Machine-learning estimates, not calculations

formula, method, remark, interfacial work of separation [J/m^2]
P6/mmm LaZn₅(101̄0) on a Fm3̄m ThN(111) substrate, estimated r²SCAN+rVV10, -, 2.52
Fm-3m Cu(110) on P4/mmm NbIr(101), estimated r²SCAN+rVV10, -, 3.64
Fm-3m Ca(111) on Fm-3m Pt(110), estimated r²SCAN+rVV10, -, 4.17
AgMg(110) deposited on X1 oxyorthosilicate-type La₂SiO₅(1̄01), estimated r²SCAN+rVV10, this method failed a lab check: a work of adhesion's change between two substrates, 0.91
R3c BiFeO₃(112̄0) on a F4̄3m GaN(110) substrate, estimated r²SCAN+rVV10, -, 2.23
Pnma LaCrO₃(100) on a P4̄m2 InGaP₂(112) [zincblende (110)] substrate, estimated r²SCAN+rVV10, -, 1.67
P6₃/mmc La(0001) on an I4₁/amd ScVO₄(101) substrate, estimated r²SCAN+rVV10, this method failed a lab check: work of separation, 2.07
Pnma NdRhO₃(100) on a Pnma GdAlO₃(001) substrate, estimated r²SCAN+rVV10, -, 3.26